Task: estimate the ML-r²SCAN with HSE06's shift result for non-crystalline SiO2-Al2O3-HfO2 (21.3 mol% HfO2 and 12.4 mol% Al2O3, balance SiO2) (remark: a learned potential made the glass; this method failed a lab check).
Answer: predicted Tauc optical gap 6.2 eV

Q: What does ML-r²SCAN with HSE06's shift give for amorphous As24Ge12Te64 (remark: a learned potential made the glass; this method failed a lab check)?
A: The predicted Tauc optical gap is 0.7 eV.

Task: estimate the ML-r²SCAN with HSE06's shift result for non-crystalline Ta2O5-La2O3-ZrO2 (28.3 mol% La2O3 and 11.3 mol% ZrO2, balance Ta2O5) (remark: a learned potential made the glass; this method failed a lab check).
Answer: predicted Tauc optical gap 4.9 eV

Task: estimate the ML-r²SCAN with HSE06's shift result for non-crystalline Ge34S25Sb16Se25 (remark: a learned potential made the glass; this method failed a lab check).
Answer: predicted Tauc optical gap 0.9 eV